Formula & Space group & System & Theory & Result \\
\hline
triclinic P14H18N12NiO8 & P-1, #2 & - & ML-r2SCAN+rVV10 & Debye temperature 409 K \\
Mg16Sn16SbP31 & C2 & at 300 K & ML-r2SCAN+rVV10 & lattice thermal conductivity in 100 nm grains 4.06 W/(m K) \\
trigonal Ba2PdAu & P3m1, #156 & - & ML-r²SCAN & elastic constant (C33) 30 GPa \\
Pt3Ag2Au4 & C2/m & - & ML-r2SCAN+rVV10 & interband ε2 (5 eV) 5.24 \\
monoclinic Hf2Te3 & P2_1/m, #11 & - & ML-r²SCAN & reflectance (dip in reflectance) 32.1 % \\
hexagonal PdSr2Al6 & P6/mmm, #191 & - & ML-r²SCAN & reflectance (450 nm) 52.4 % \\
rhombohedral Y8RhSb3Te4 & R-3m, #166 & - & ML-r2SCAN+rVV10 & rms Fermi velocity 3.18 ×10⁵ m/s \\
orthorhombic Ru(TeO3)Cl & Pnma, #62 & - & ML-HSE & birefringence 0.249 \\
Ti2CrFeCo2Al2 & Cmmm & - & ML-r²SCAN & largest spin moment within a sphere 2.49 μB \\
orthorhombic SrLaGa3O7 & Cmm2, #35 & - & ML-r2SCAN with spin–orbit coupling & valence spin splitting 0.13 meV \\
Ca5Cu2Ge & I4/mcm & - & ML-r²SCAN & predicted band gap with spin-orbit coupling 0.00 eV \\
Cu2TiO3(SeO3) & C2/c & - & ML-r2SCAN with spin–orbit coupling & r2SCAN gap with the coupling 1.27 eV \\
Y2MgPtO6 & R-3 & - & ML-r2SCAN shifted to the HSE06 gap & efficiency of an ideal solar cell 0.5 μm thick by direct absorption 0.0 % \\
tetragonal Y2CaAg3Sn4 & P-4m2, #115 & - & ML-r²SCAN & resistivity times mean free path along worst axis 111 ×10⁻¹⁶ Ω m² \\
BaCuScTe2Se & Cmcm & - & ML-r2SCAN+rVV10 shifted to the HSE06 gap & refractive index at long wavelengths 2.95 \\
monoclinic MnGaTeO6 & C2/c, #15 & - & ML-r2SCAN+U & Curie Weiss temperature 60 K \\